formula	symmetry	case	method	remark	result
MgCdGa12Ir8	P-62m	-	ML-r²SCAN	-	reflection dip wavelength λ_dip 483 nm
Rb3PaF8	R3	-	ML-r2SCAN+U	-	mass per unit volume 4.70 g/cc
Ca3Zn2Ga4Sn3S14	P-4	-	ML-r2SCAN+rVV10 shifted to the HSE06 gap	-	ordinary index n_o at 589 nm (E ⊥ c) 2.69
TiSnO4	Cm	Rh on O's site	ML-HSE	further charges may be stable	trap depth E_c − E_t (0/−) 1.01 eV
BaMg2Ca2Br10	I4/mmm	at 300 K	ML-r²SCAN	-	κ_ph 0.60 W/m·K
Be2Au3Mg	Fmmm	-	ML-r²SCAN	-	cohesive energy (E_coh) 3.51 eV per atom
TbBi2O4I	P4/mmm	at 300 K	ML-r²SCAN	-	κ_ph 5.7 W/m·K
Ca3Co4Sn13	Pm-3n	-	ML-r²SCAN	-	gravimetric heat capacity at constant volume (298 K) 0.254 J g⁻¹ K⁻¹
ordered Y2Te1.5S1.5	P1	-	ML-r2SCAN+rVV10	-	phonon contribution to the Helmholtz free energy (T = 100 K) 23.2 meV per atom
HfNb2Rh8Al	R3m	-	ML-r²SCAN	-	RMS Fermi velocity 2.76 ×10⁵ m/s
TeCo2Ga4	I4/mmm	-	ML-r²SCAN	-	imaginary part of the interband dielectric function at 5 eV 12.0
CuInSnSe4	P42/mmc	-	ML-r2SCAN+rVV10 and r2SCAN	-	h⁺ polaron eff. mass 0.85 m₀
K3LiBe2F8	P-3m1	-	ML-r²SCAN	-	energy offset between the first and second valence bands 0.000 eV
Ga2Sn10Rh3Au	Imm2	-	ML-r²SCAN	-	elastic stiffness C66 34.3 GPa
Y2Ca2Au15	R-3m	-	ML-r²SCAN	-	reflectance (λ = 633 nm) 65.6 %
In3YO6	Ia-3	-	ML-r²SCAN	-	average ħω_LO 67.1 meV